1. Tc3Ru on amorphous HfO2: ML-r2SCAN (remark: a learned potential made the glass) ideal work of separation with unrelaxed surfaces 2.47 J/m^2
2. P-421m BaTe3(101) on F-43m InSb(111)A: ML-r2SCAN+rVV10 with HSE06 band edges ΔEv (BaTe3 relative to InSb) -0.86 eV